| Compound | Symmetry | Functional | R at λ = 650 nm [%] |
|---|---|---|---|
| GaTiSe | P4/nmm, tetragonal | ML-r²SCAN | 43.6 |
| Ba₃Ru₄Ga₇ | C2/m, monoclinic | ML-r²SCAN | 52.9 |
| Y2RhSi | P21/m | ML-r²SCAN | 54.9 |
| Ta₆ScIr | Pm3̄, cubic | ML-r²SCAN | 62.5 |
| ScNb₂Ga | P4/mmm, tetragonal | ML-r²SCAN | 59.7 |
| Sc₄Rh₅In | P4/mmm, tetragonal | ML-r²SCAN | 54.0 |
| Te₄Ni₂Ga₅ | P2/m, monoclinic | ML-r²SCAN | 48.0 |
| TiNbAs | Pnma, orthorhombic | ML-r²SCAN | 55.9 |
| Sc4SiC2Ga | P-6m2 | ML-r²SCAN | 55.6 |
| Zr₂Zn₂In | P4/mbm, tetragonal | ML-r²SCAN | 53.0 |
| Y₃Ni₂IrBa₃ | P6̄2m, hexagonal | ML-r²SCAN | 50.3 |
| Y₃Pd₄P₂ | C2/m, monoclinic | ML-r²SCAN | 51.3 |
| La₆Zn₃CuPd₂ | P4/mmm, tetragonal | ML-r²SCAN | 55.5 |
| Y₄AlZn₃CoB₈ | P4/mmm, tetragonal | ML-r²SCAN | 51.1 |
| Hf2RhZn2 | P4/mbm | ML-r²SCAN | 50.9 |
| Y2VGaN | P4/mmm | ML-r²SCAN | 50.6 |
| AuFeMn₃ | Pm3̄m, cubic | ML-r²SCAN | 54.2 |
| Al₃GeW₆Au₄ | P4/mnc, tetragonal | ML-r²SCAN | 55.7 |
| Ni₄Ge₆BPd₃Au₃ | P4/mmm, tetragonal | ML-r²SCAN | 62.9 |
| Pd₆CuAu | P4mm, tetragonal | ML-r²SCAN | 69.9 |
| Y₂Pt₅Mg | I4mm, tetragonal | ML-r²SCAN | 57.1 |
| Sc₄HfGa₅ | P4/mmm, tetragonal | ML-r²SCAN | 50.3 |
| W₄Mo₅Cr | P4/mmm, tetragonal | ML-r²SCAN | 58.4 |
| Ba₂NiIrSi₂ | P4̄m2, tetragonal | ML-r²SCAN+rVV10 | 45.0 |
| CaPdGe₂ | R3̄m, rhombohedral | ML-r²SCAN | 50.2 |
| Ca₂PdIn₈ | P4/mmm, tetragonal | ML-r²SCAN | 78.2 |
| La₂MgSN | P4/mmm, tetragonal | ML-r²SCAN | 36.8 |
| Mg₂PdIn₅ | Cmcm, orthorhombic | ML-r²SCAN | 82.6 |
| V₄Au₂C₃ | P3̄m1, trigonal | ML-r²SCAN | 60.2 |
| Nb₁₀CoCu | Cmcm, orthorhombic | ML-r²SCAN | 66.8 |
| Ba₃Th₃In₃Re₂W₂ | C2/m, monoclinic | ML-r²SCAN | 50.7 |
| ZrMnCoAu₆ | P4₂/mnm, tetragonal | ML-r²SCAN | 54.7 |